Source of all values: a machine-learned model estimating the named method's output, not calculations or measurements. Some random noise has been added.

Going by surrogate r2SCAN, the relaxed work of separation (impurity left on the energetically preferred surface) for an overlayer of Pt(001) on monoclinic tungsten trioxide-type WO3(010) with 7.2 H atoms per square nanometre at the buried interface (remark: not checked against measurements) should be 0.2 J/m2.
What does surrogate HSE06 give for the neutral-pair binding energy (positive when the pair is more stable than its separate neutral parts) of CdTe containing one O atom in an interstitial position and the Mg-on-Cd substitution as nearest neighbours? 1.3 eV.
Modelling one S atom in place of a host Si atom adjacent to As substituting for Si in silicon with surrogate HSE06, one finds that the pair stabilization energy (energy saved by combining two neutral defects into a neutral complex) is 0.7 eV.
Estimated pair binding strength (energy by which the neutral pair lies below its separate neutral constituents) for a pair of adjacent defects in germanium comprising the Ag interstitial and C on a host lattice site (surrogate HSE06): about 0.04 eV.
The entry for Mo3Ge on Ge(001) with the F interstitial at the interface (remark: an idealized interface) records the surrogate r2SCAN segregation energy as -1.3 eV.
In surrogate r2SCAN, the relaxed separation work associated with an overlayer of Al(001) on C40-type TaSi2(0001) with 7.1 S atoms per square nanometre at the buried interface (remark: not checked against measurements) is 0.8 J/m2.
What does surrogate r2SCAN give for the interface segregation energy (lowest-energy interface site minus semiconductor bulk site) of Fe at an interstitial site sitting between the TaSi2 (CrSi2 type) film and the SiGe(110) surface (remark: an idealized interface)? about -3.03 eV.
Result for the Pt(001)/orthorhombic perovskite-type NaTaO3(120) stack with Cl at a dose of 6.8e14 cm^-2 between the layers (remark: this method failed a lab check: a work of adhesion's change between two substrates), surrogate r2SCAN+rVV10 level, relaxed separation energy per unit area: 0.37 J/m².
Modelling one Pd atom in place of a host Si atom next to an extra W atom between lattice sites in zircon, ZrSiO4 with surrogate HSE06, one finds that the neutral-pair binding energy is about 8.4 eV.
What does surrogate HSE06 give for the neutral-pair binding energy of Ga2O3 (C2/m) containing the Cu_Ga substitutional defect and F occupying one O site as nearest neighbours? 2.9 eV.
The surrogate HSE06 prediction for the binding energy (drop in energy from two distant neutral defects to one neutral pair) of the nearest-neighbour configuration of an interstitial vanadium atom and the Ba-on-Cu substitution in cuprite Cu2O is 1.4 eV.
The pair binding energy (neutral charge states, negative if unbound) obtained with surrogate HSE06 for the 1NN complex of Sb substituting for N with the Co_B substitutional defect in bulk hexagonal BN is 3.4 eV.
For wurtzite GaN in which the N vacancy has captured an interstitial Nb atom, the surrogate HSE06 pair dissociation energy (energy needed to split the neutral pair into isolated neutral defects) is 3.22 eV.
Here the pairwise binding energy for an extra Ru atom between lattice sites and the C interstitial on neighbouring sites in HfSiO4 (remark: all defects neutral) is given by surrogate HSE06 as 4.89 eV.
Within the surrogate HSE06 approximation, the neutral-state binding energy for a single Co atom replacing Ge adjacent to interstitial Pd in germanium takes the value 1.37 eV.
Evaluating the interface segregation energy for Sn substituting for Si at the interface between Mo and SiGe(110) (remark: an idealized interface) with surrogate r2SCAN gives about -0.3 eV.
Checked the surrogate HSE06 pair binding energy (neutral charge states, negative if unbound) for ZnO (P63mc) with the Si_O substitutional defect sitting right next to substitutional Sc on the Zn site and got 0.2 eV.
